ML estimates.

Sr6Bi3Mo4O13 (I4/mmm); ML-r²SCAN; ω_p 2.92 eV
Sc₃Ru₂Ag (P4/mmm, #123); ML-r²SCAN; ω_p 4.75 eV
MnHf₇Pd₈ (P4̄m2, #115); an ML model of the bands' velocities (r2SCAN, with PBEsol's spin-orbit correction); r2SCAN plasma frequency 3.62 eV
MnRuIrSi (F4̄3m, #216); ML-r²SCAN; ω_p 3.61 eV
LuTaTi₃Ge₃ (P1̄, #2); ML-r²SCAN; ω_p 2.38 eV
CaCu₄P₃ (P4/mmm, #123); ML-r²SCAN; ω_p 4.27 eV
Hf3SP2 (P-3m1); ML-r²SCAN; ω_p 5.48 eV
Nb3Ru2Pt (P4/mmm); ML-r²SCAN; ω_p 5.84 eV
EuRu₂Te₂ (I4/mmm, #139); ML-r²SCAN; ω_p 2.86 eV
Pd₂GaGe (P2₁, #4); ML-r²SCAN; ω_p 4.21 eV
Ba₂MgCu₂ (P4/mbm, #127); ML-r²SCAN; ω_p 3.01 eV
Na₂Pt₃Ge (R3̄m, #166); ML-r²SCAN; ω_p 4.34 eV
Ti₈SiC₄ (I4/m, #87); ML-r²SCAN; ω_p 2.64 eV
Ca₈La₁₆Al₄Ge₂Rh₃ (C2/m, #12); ML-r²SCAN; ω_p 1.42 eV
BaPt₂Zn₃ (C2/m, #12); ML-r²SCAN; ω_p 3.63 eV
Zr2FeTe2Se2S2 (Cmcm); ML-r2SCAN+rVV10; ω_p 1.99 eV